Machine-learning estimates, not calculations

ML-predicted DFT-HSE06 run on monoclinic zirconium(IV) oxide, Zn-for-Zr substitution next to a Sc-for-Zr substitution (ZnZr–ScZr) (remark: shallow levels aren't counted) finished: trap level E_t − E_v (0/-) = 0.98 eV
estimated DFT-HSE06 run on monoclinic HfO2 (P21/c), Na on Hf's site next to interstitial Mn (remark: shallow levels aren't counted) finished: trap level E_t − E_v (2-/3-) = 4.39 eV
surrogate DFT-HSE06 run on bixbyite diindium trioxide (Ia3̄), Cd-for-In substitution next to a Ba-for-In substitution (CdIn–BaIn) (remark: shallow levels aren't counted) finished: trap level E_t − E_v (+/0) = 0.57 eV
surrogate DFT-HSE06 run on 4H-carborundum, Co-for-Si substitution next to a C antisite on the Si site (CoSi–CSi) (remark: shallow levels aren't counted) finished: trap level E_t − E_v (0/-) = 1.33 eV
estimated DFT-HSE06 run on rutile germanium(IV) oxide, Cl in an interstitial position next to an Y-for-Ge substitution (Clᵢ–Y_Ge) (remark: shallow levels aren't counted) finished: trap level E_t − E_v (2+/+) = 0.3 eV
ML-estimated DFT-HSE06 run on Si2N2O (Cmc21), Ca on Si's site next to F on O's site (remark: shallow levels aren't counted) finished: trap level E_t − E_v (-/3-) = 5.61 eV
ML-DFT-HSE06 run on cubic Sc2O3 (Ia-3), Be on Sc's site next to a vacancy of Sc (remark: shallow levels aren't counted) finished: trap level E_t − E_v (-/2-) = 1.95 eV
surrogate DFT-HSE06 run on α-Al2O3 (R-3c), interstitial Be next to interstitial Cl (remark: shallow levels aren't counted) finished: trap level E_t − E_v (2+/+) = 3.18 eV
estimated DFT-HSE06 run on low quartz (silicon(IV) oxide), H in an interstitial position next to a Lu-for-Si substitution (Hᵢ–Lu_Si) (remark: shallow levels aren't counted) finished: trap level E_t − E_v (0/2-) = 6.44 eV
surrogate DFT-HSE06 run on aluminium nitride (AlN), N self-interstitial next to a Mo-for-Al substitution (Nᵢ–Mo_Al) (remark: shallow levels aren't counted) finished: trap level E_t − E_v (2-/3-) = 5.34 eV
ML-DFT-HSE06 run on rutile titanium(IV) oxide, Sb-for-Ti substitution next to a C-for-O substitution (SbTi–CO) (remark: shallow levels aren't counted) finished: trap level E_t − E_v (7+/5+) = 1.88 eV
ML-estimated DFT-HSE06 run on HfZrO4 (Pc), Al on Hf's site next to a vacancy of O, an ordered alloy (remark: shallow levels aren't counted) finished: trap level E_t − E_v (0/-) = 4.37 eV
ML-predicted DFT-HSE06 run on wurtzite GaN (P63mc), Cd on Ga's site next to Re on Ga's site (remark: shallow levels aren't counted) finished: trap level E_t − E_v (+/0) = 2.04 eV
ML-predicted DFT-HSE06 run on gallium monophosphide (GaP), F-for-P substitution next to a Cd-for-Ga substitution (FP–CdGa) (remark: shallow levels aren't counted) finished: trap level E_t − E_v (0/-) = 1.49 eV
ML-DFT-HSE06 run on indium monophosphide (InP), C in an interstitial position next to a Sb-for-In substitution (Cᵢ–Sb_In) (remark: shallow levels aren't counted) finished: trap level E_t − E_v (2+/+) = 0.42 eV
ML-DFT-HSE06 run on β-gallium sesquioxide, Mo-for-Ga substitution next to an Al-for-Ga substitution (MoGa–AlGa) (remark: shallow levels aren't counted) finished: trap level E_t − E_v (+/0) = 3.13 eV